Machine-learning estimates, not calculations

## P4/mmm MnPt(101) on Pm-3m YMg(111)
estimated r²SCAN+rVV10 results
separation work: 2.84 J m⁻²

## Fe(110) grown on trigonal SiO2(10-10)
estimated r²SCAN+rVV10 results
remark: this method failed a lab check: work of separation
separation work: 2.68 J m⁻²

## Sn(110) grown on Ca2PI(0001)
estimated r²SCAN+rVV10 results
remark: this method failed a lab check: work of separation
separation work: 0.4 J m⁻²

## Cr3C2(001) grown on ZrPtGe(100)
estimated r²SCAN+rVV10 results
separation work: 4.14 J m⁻²

## Sc2C(01-11) grown on Lu2Si2O7(110)
estimated r²SCAN+rVV10 results
remark: this method failed a lab check: work of separation
separation work: 1.32 J m⁻²

## WP2(021) grown on Hf5Te4(110)
estimated r²SCAN+rVV10 results
separation work: 1.3 J m⁻²

## CoSi(110) grown on FeNi(100)
estimated r²SCAN+rVV10 results
separation work: 4.25 J m⁻²

## tetragonal MoO2(101) grown on Cu3Au(110)
estimated r²SCAN+rVV10 results
separation work: 1.86 J m⁻²

## In(001) grown on Co2MnSi(111)
estimated r²SCAN+rVV10 results
separation work: 2.84 J m⁻²

## NbRu(110) grown on NbPd3(001)
estimated r²SCAN+rVV10 results
separation work: 5.24 J m⁻²

## Fm-3m CaO(100) on P-3m1 MgAl2C2(0001)
estimated r²SCAN+rVV10 results
separation work: 0.79 J m⁻²

## TaN(10-10) (P-6m2) grown on ErAuSn(110)
estimated r²SCAN+rVV10 results
remark: this method failed a lab check: work of separation
separation work: 1.85 J m⁻²

## LaRhO3(110) grown on CaS(100)
estimated r²SCAN+rVV10 results
separation work: 1.06 J m⁻²

## AgMg(110) on a scheelite-structured PbWO4(101) substrate
estimated r²SCAN+rVV10 results
remark: this method failed a lab check: a work of adhesion's change between two substrates
ideal work of separation (W_sep): 0.81 J m⁻²

## MoSi2(001) grown on CdF2(110)
estimated r²SCAN+rVV10 results
remark: this method failed a lab check: work of separation
separation work: 1.66 J m⁻²

## NiGe(001) grown on FeP2(010)
estimated r²SCAN+rVV10 results
remark: this method failed a lab check: work of separation
separation work: 2.17 J m⁻²